Machine-learning estimates, not calculations

| crystal | space group | case | theory | remark | result |
|---|---|---|---|---|---|
| α-GaN | - | Sn on Ga's site next to interstitial C | surrogate HSE06 | shallow levels aren't counted | transition level above valence band (+3/+2) 0.64 eV |
| polar orthorhombic HfO2 | Pca21 | Be occupying one Hf site immediately neighbouring the Cr interstitial | ML-HSE06 | shallow levels aren't counted | transition level above valence band (-3/-4) 5.75 eV |
| zinc-blende InP | - | nearest-neighbour pair of W substituting for In and S occupying one P site | estimated HSE06 | shallow levels aren't counted | transition level for +2/+1 relative to the VBM 0.88 eV |
| silicon | - | Bi-on-Si substitution directly beside the Mn_i defect | surrogate HSE06 | shallow levels aren't counted | location of ε(+1/0) above the valence band edge 0.83 eV |
| HfSiO4 | I41/amd | one Y atom in place of a host Hf atom adjacent to Cl substituting for O | surrogate HSE06 | shallow levels aren't counted | 0/-2 ionization level above the VBM 6.4 eV |
| rutile SnO2 | - | first-neighbour pair formed by C substituting for O and Cl substituting for O | ML-predicted HSE06 | shallow levels aren't counted | position of the +5/+3 level above the VBM 1.14 eV |
| monoclinic Ga2O3 | - | interstitial F next to interstitial Ga | surrogate HSE06 | shallow levels aren't counted | transition level above valence band (+3/+2) 0.02 eV |
| C-type Y2O3 | - | Te_O-H_i complex | surrogate HSE06 | shallow levels aren't counted | transition level for +5/+3 relative to the VBM 0.34 eV |
| 4H-SiC | - | Ag on C's site next to interstitial Si | surrogate HSE06 | shallow levels aren't counted | transition level for 0/-1 relative to the VBM 2.14 eV |
| hexagonal La2O3 | - | C_La-Y_La pair | ML-predicted HSE06 | shallow levels aren't counted | +1/-3 charge-state transition energy above the VBM 4.05 eV |
| quartz-type GeO2 | - | Cl_O-N_O pair | ML-HSE06 | shallow levels aren't counted | thermodynamic +1/0 level above the valence band 2.33 eV |
| bulk 2H-WSe2 | - | substitutional As on the Se sublattice paired with a vacancy on the Se site | estimated HSE06 | shallow levels aren't counted | +1/0 level relative to the VBM 0.02 eV |
| zinc-blende ZnSe | F-43m | W on the Zn sublattice and P substituting for Se side by side | ML-HSE06 | shallow levels aren't counted | ε(0/-1) referenced to the valence band edge 2.06 eV |
| theta-Al2O3 | - | nearest-neighbor pair of Sn replacing an Al atom and substitutional La on the Al sublattice | ML-predicted HSE06 | shallow levels aren't counted | ε(+1/-1) referenced to the valence band edge 5.03 eV |
| monoclinic ZrO2 | - | one Lu atom in place of a host Zr atom with the W-on-Zr substitution as its nearest neighbour | ML-estimated HSE06 | shallow levels aren't counted | 0/-1 charge-state transition energy above the VBM 3.73 eV |
| w-AlN | - | complex of a potassium atom at an interstitial site and a Ni_i interstitial | surrogate HSE06 | shallow levels aren't counted | E(0/-1) − E_VBM 5.46 eV |
| quartz (SiO2) | P3221 | pair made of the vanadium interstitial and an aluminum-on-silicon substitution | surrogate HSE06 | shallow levels aren't counted | transition level above valence band (+2/+1) 0.07 eV |
| diamond | - | O on C's site next to interstitial Cr | ML-estimated HSE06 | shallow levels aren't counted | transition level above valence band (+1/0) 2.48 eV |
| cubic ZnS | - | interstitial copper beside a zirconium atom occupying a zinc site | ML-predicted HSE06 | shallow levels aren't counted | position of the +3/+1 level above the VBM 1.64 eV |
| bixbyite In2O3 | - | Se_O-W_In complex | ML-HSE06 | shallow levels aren't counted | transition level for +3/+2 relative to the VBM 2.54 eV |
| InGaZnO4 | P2/m | nearest-neighbor pair of a La atom occupying an In site and Ag in place of one In atom, an ordered alloy | surrogate HSE06 | shallow levels aren't counted | (0/-1) level measured from the valence band maximum 0.82 eV |
| zircon (ZrSiO4) | - | substitutional Sr on the Zr sublattice paired with an extra, interstitial K atom | ML-predicted HSE06 | shallow levels aren't counted | E(+1/-1) − E_VBM 0.85 eV |
| wurtzite BeO | - | B_Be substitution paired with boron substituting for beryllium | estimated HSE06 | shallow levels aren't counted | ε(-2/-3) referenced to the valence band edge 8.42 eV |
| 2H-MoS2 | P63/mmc | Re_Mo substitution beside substitutional Ca on the Mo sublattice | ML-HSE06 | shallow levels aren't counted | 0/-1 ionization level above the VBM 0.21 eV |
| MgO | Fm-3m | tin on the magnesium site next to a vacant oxygen site | estimated HSE06 | shallow levels aren't counted | -1/-2 level relative to the VBM 6.41 eV |
| zinc-blende CdTe | F-43m | substitutional Mg on the Cd site and W at a site normally held by Cd side by side | ML-HSE06 | shallow levels aren't counted | transition level above valence band (+1/0) 1.01 eV |
| tetragonal SrTiO3 | I4/mcm | Na_Sr-Zn_Ti pair | surrogate HSE06 | shallow levels aren't counted | energy of the -1/-3 transition above the valence band top 0.88 eV |
| Si2N2O | Cmc21 | interstitial Li atom adjacent to an extra Be atom between lattice sites | estimated HSE06 | shallow levels aren't counted | +1/-1 level relative to the VBM 5.24 eV |
| CaF2 | Fm-3m | nearest-neighbor pair of an extra, interstitial sodium atom and manganese substituting for calcium | ML-predicted HSE06 | shallow levels aren't counted | energy of the 0/-1 transition above the valence band top 8.65 eV |
| bulk 2H-WS2 | - | Ga_W-H_i complex | ML-HSE06 | shallow levels aren't counted | transition level for 0/-1 relative to the VBM 0.07 eV |
| diamond-cubic Ge | Fd-3m | complex of substitutional Sr on the Ge site and substitutional Co on the Ge site at nearest-neighbour separation | ML-estimated HSE06 | shallow levels aren't counted | ε(0/-1) − E_V 0.42 eV |